Wherever a method is named below, the value is a machine-learned estimate of what it would give, not a calculation or measurement. Some random noise has been added.

Q: What is the ML-predicted r2SCAN+rVV10 separation energy per unit area (after relaxation, impurity kept on the side that minimizes the energy) for a layer of TiN(001) on a substrate of ilmenite-type MgTiO3(10-14) with H at 5.3 atoms per nm² sandwiched between them (remark: this method failed a lab check: a work of adhesion's change between two substrates)? A: 0.59 J/m2.
Within the ML-predicted r2SCAN+rVV10 approximation, the impurity-modified work of separation for rhombohedral oxyfluoride-type YOF(0001) coated with Co(0001), with 2.7e14 O atoms per square centimetre at the boundary (remark: this method failed a lab check: a work of adhesion's change between two substrates) takes the value 0.4 J/m².
Note on an interface holding 7.3e14 H atoms per square centimetre between CoAl(110) and γ-LiAlO2-type LiAlO2(100) (remark: not checked against measurements): relaxed work of separation with ML-predicted r2SCAN is 0.2 J/m².
ML-predicted r2SCAN+rVV10 | Fe(110) on caesium chloride-type RuSi(110) with F at 0.17 monolayer coverage between them (remark: this method has passed no lab check, and failed one on pairs that react) | work of separation (relaxed, with the impurity staying on whichever surface gives the lower energy) | 3.0 J/m²
For the work of adhesion (energy per area to part the interface into relaxed surfaces, leaving the impurity where the energy is lower) of an interface holding 4.3 atoms/nm² of Ti between Au(111) and SiC(110) (zinc blende structure) (remark: not checked against measurements), ML-predicted r2SCAN yields 2.4 J/m².
Within the ML-predicted r2SCAN+rVV10 approximation, the relaxed film-substrate work of separation for Ga(010) in contact with wurtzite-type BeO(11-20) across an interface containing N at a dose of 1.4e15 cm^-2 (remark: this method failed a lab check: a work of adhesion's change between two substrates) takes the value 0.3 J/m2.
Entry for the Nb(110)/rutile-type SnO2(100) interface with a sheet density of 8.8e14 F atoms per cm² (remark: not checked against measurements): ML-predicted r2SCAN work of separation after relaxation = about 2.7 J/m2.
The predicted relaxed separation work for YOF(0001) (rhombohedral oxyfluoride structure) coated with CuAu(101), with C at 1/2 monolayer coverage at the boundary (remark: not checked against measurements), using ML-predicted r2SCAN, is about 0.15 J/m².
The short answer is that the ML-predicted r2SCAN impurity-modified work of separation for an interface holding S at 1/2 monolayer coverage between Cu(001) and calcite-type MgCO3(10-14) (remark: not checked against measurements) is 0.1 J/m2.
For Sc(0001) on spinel-type MgAl2O4(001) with 11.5 atoms/nm² of H trapped beneath the film (remark: not checked against measurements), ML-predicted r2SCAN gives the relaxed interfacial work of separation as about 0.50 J/m2.
The work of separation (relaxed separated slabs minus the joined interface, per unit area, with the impurity on its preferred side) that ML-predicted r2SCAN assigns to Mo-ended CuAl2-type Mo2B(001) covered first with Cr impurities at 5.4e14 cm⁻² and then with In(101) (remark: not checked against measurements) is about 2.7 J/m².
